Values estimated by a neural network for known or invented materials (not calculations):

Calculations on C18H18NiNO in P-1, triclinic with ML-r²SCAN+rVV10 yield a hole mass of 13.1 m_e.
With ML-r2SCAN meta-GGA, we obtain for Sr2Cu2TeO6Br2 in P2_1/c, monoclinic a hole mass of 6.9 m_e.
Calculations on TlZnInF6 in Imma, orthorhombic with ML-r2SCAN meta-GGA yield a hole mass of 4.1 m_e.
Calculations on C11H11F3Nb2O4S in P-1 with ML-r²SCAN+rVV10 yield a hole mass of 11.2 m_e.
With ML-r²SCAN+U, we obtain for AgAuV2O6 in C2/c, monoclinic a hole mass of 4.0 m_e.
Calculations on Bi4B2O9 in Pna2_1, orthorhombic with ML-r2SCAN meta-GGA yield a hole mass of 4.3 m_e.
With ML-r2SCAN meta-GGA, we obtain for SrNb(PO4)2 in C2/m, monoclinic a hole mass of 17.5 m_e.
With ML-r2SCAN meta-GGA, we obtain for NbVIr2Ge2 in Pm, monoclinic a hole mass of 0.81 m_e.